Approximate values from a learned model for materials that may not exist (not simulated directly).

ML-HSE06 gives ZrCu2F8 (I222) an ion-clamped dielectric constant of 2.36.

ML-r2SCAN+U and HSE06 predicts that Ni2In3Cd2GdO10 (P-3m1) has an ion-clamped dielectric constant of 4.30.